Estimated by a model fitted to DFT

Crystal; Space group; System; Theory; Remark; Result
wurtzite GaN; P63mc; W on Ga's site next to a vacancy of N; ML-estimated HSE06 hybrid DFT; shallow levels aren't counted; (+/2+) level relative to the valence band maximum 1.89 eV
zinc-blende boron monoarsenide; F4̄3m, No. 216; vacancy-assisted diffusion of substitutional Zr on B sites, doubly negative; ML-estimated HSE06 hybrid DFT; -; migration barrier 3.88 eV
θ-aluminum(III) oxide; -; Y(Al)–V(O) center; ML-HSE06 hybrid DFT; shallow levels aren't counted; (-/0) level relative to the valence band maximum 6.08 eV
wurtzite zinc monoxide; P6₃mc, No. 186; vacancy-assisted diffusion of substitutional Zr on Zn sites, net charge 0; surrogate r2SCAN meta-GGA; -; migration barrier 1.45 eV
CuAu-I ordered In₀.₅Ga₀.₅As; P4̄m2, No. 115; Ga(As)–Mg(In) center, an ordered alloy; estimated HSE06 hybrid DFT; shallow levels aren't counted; (-/0) level relative to the valence band maximum 0.48 eV
Sc2O3; Ia-3; Li migration by the vacancy mechanism, bixbyite, on Sc's site, paired with a vacancy of Sc, charge -5; ML-estimated r2SCAN meta-GGA; -; migration barrier 1.84 eV
monoclinic zirconium(IV) oxide; P2₁/c, No. 14; P(Zr)–S(O) center; estimated HSE06 hybrid DFT; -; pair binding energy (P(Zr)[3-] + S(O)[0] ⇌ (P(Zr)–S(O))[3-], positive = bound) 1.3 eV
Si; Fd-3m; Al migration by the interstitial mechanism, diamond-cubic, charge +3; ML-estimated r2SCAN meta-GGA; -; migration barrier 0.97 eV
HfSiO₄ (hafnium(IV) silicate); I4₁/amd, No. 141; Sb(Si)–Mnᵢ center; surrogate HSE06 hybrid DFT; -; pair binding energy (Sb(Si)[+] + Mnᵢ[0] ⇌ (Sb(Si)–Mnᵢ)[+], positive = bound) 0.56 eV
zinc-blende indium monophosphide; -; Al(In)–Crᵢ center; ML-HSE06 hybrid DFT; -; pair binding energy (p-type limit, EF = Ev, positive = bound) 0.11 eV
wurtzite aluminium nitride; P6₃mc, No. 186; Hf(Al)–Naᵢ center; ML-estimated HSE06 hybrid DFT; shallow levels aren't counted; (-/0) level relative to the valence band maximum 5.33 eV
beta-trisilicon tetranitride; -; Ge(Si)–La(Si) center; surrogate HSE06 hybrid DFT; shallow levels aren't counted; (0/+) level relative to the valence band maximum 0.59 eV
ceria (ceric oxide); -; Be(Ce)–Si(O) center; ML-predicted HSE06 hybrid DFT; -; pair binding energy (Be(Ce)[2-] + Si(O)[4+] ⇌ (Be(Ce)–Si(O))[2+], positive = bound) 4.11 eV
monoclinic hafnium(IV) oxide; -; Re(Hf)–Sr(Hf) center; ML-HSE06 hybrid DFT; -; pair binding energy (neutral defects, positive = bound) 5.03 eV
bulk 2H-moly disulfide; P6₃/mmc, No. 194; Pᵢ diffusion, singly positive; ML-predicted r2SCAN meta-GGA; -; migration barrier 0.93 eV
SiGe; F-43m; S migration by the interstitial mechanism, ordered zinc-blende, charge -2; estimated r2SCAN meta-GGA; -; migration barrier 1.24 eV